Values estimated by a neural network for known or invented materials (not calculations):

Crystal  Space group  Functional  Remark  Highest zone-center phonon frequency [cm-1]
ordered CuSn0.5Ge0.5S2  I-42m  ML-r2SCANh  without LO-TO splitting  350
C15H14INO  P21  ML-r2SCAN  without LO-TO splitting  3205